These calculated values have been blurred a little, so none is exact

{"compound": "monoclinic ZrO2", "space_group": "#14", "system": "pair made of a carbon dopant on an oxygen site and a strontium dopant on a zirconium site", "method": "approximate hybrid DFT (HSE06)", "binding energy Eb (isolated defects minus complex) for C_O⁰ + Sr_Zr²⁻ -> (C_O–Sr_Zr)²⁻ [eV]": 0.34}
{"compound": "β-Ga2O3", "space_group": "C2/m", "system": "S on O's site next to Ti on Ga's site", "method": "approximate hybrid DFT (HSE06)", "remark": "S_O–Ti_Ga(+5) may not be converged", "trap level Et − Ev (5+/3+) [eV]": 1.65}
{"compound": "3C-SiC", "space_group": "#216", "system": "migration of the zirconium interstitial, q=+2", "method": "approximate DFT (r2SCAN)", "remark": "If the spin changes on the way, to 2 unpaired electrons, the barrier in r2SCAN could be as low as 1.84 eV", "migration barrier for 3D diffusion [eV]": 1.73}
{"compound": "alpha-quartz SiO2", "system": "pair made of a sulfur dopant on an oxygen site and a vacant oxygen site", "method": "approximate hybrid DFT (HSE06)", "binding energy Eb (isolated defects minus complex) for neutral pair from neutral constituents [eV]": -0.05}
{"compound": "InGaZnO4", "space_group": "#10", "system": "pair made of a lithium dopant on a zinc site and a nitrogen dopant on an oxygen site, ordered mixed crystal", "method": "approximate hybrid DFT (HSE06)", "remark": "Li_Zn–N_O(+4) has rearranged away from the named sites; Li_Zn–N_O(+4) may not be converged", "trap level Et − Ev (4+/3+) [eV]": 0.33}
{"compound": "HfZrO4", "space_group": "#7", "system": "pair made of an aluminum dopant on a zirconium site and a scandium dopant on a hafnium site, ordered mixed crystal", "method": "approximate hybrid DFT (HSE06)", "remark": "Al_Zr–Sc_Hf(+2) can rearrange into a lower defect; the host may rearrange around Al_Zr–Sc_Hf(+2); Al_Zr–Sc_Hf can rearrange into a lower defect; the host may rearrange around Al_Zr(+1); the host may rearrange around Sc_Hf(+1)", "binding energy Eb (isolated defects minus complex) for Al_Zr⁺ + Sc_Hf⁺ -> (Al_Zr–Sc_Hf)²⁺ [eV]": 1.16}
{"compound": "HfO2", "space_group": "#29", "system": "pair made of a tantalum dopant on a hafnium site and an yttrium dopant on a hafnium site", "method": "approximate hybrid DFT (HSE06)", "remark": "some electrons of Ta_Hf–Y_Hf(-3) may be the host's own", "trap level Et − Ev (-/3-) [eV]": 5.31}
{"compound": "bixbyite In2O3", "system": "pair made of a gallium dopant on an indium site and a gallium dopant on an indium site", "method": "approximate hybrid DFT (HSE06)", "binding energy Eb (isolated defects minus complex) for Ga_In⁰ + Ga_In⁰ -> (Ga_In–Ga_In)⁰ [eV]": 0.09}
{"compound": "zircon (ZrSiO4)", "system": "pair made of an aluminum dopant on a silicon site and a fluorine dopant on an oxygen site", "method": "approximate hybrid DFT (HSE06)", "trap level Et − Ev (+/0) [eV]": -0.07}
{"compound": "MgO", "system": "pair made of a boron dopant on a magnesium site and a titanium dopant on a magnesium site", "method": "approximate hybrid DFT (HSE06)", "remark": "B_Mg–Ti_Mg can rearrange into a lower defect", "trap level Et − Ev (2+/+) [eV]": 4.64}
{"compound": "wurtzite GaN", "space_group": "P63mc", "system": "C on N's site next to Sc on Ga's site", "method": "approximate hybrid DFT (HSE06)", "trap level Et − Ev (3+/0) [eV]": 0.33}
{"compound": "Al2O3", "space_group": "R-3c", "system": "Fe migration by the vacancy mechanism, corundum, on Al's site, paired with a vacancy of Al, charge -3, unpaired electrons: 5", "method": "approximate hybrid DFT (HSE06)", "remark": "1 of the search's elastic bands or relaxations gave no result, which could hide a lower path", "migration barrier for 3D diffusion [eV]": 2.37}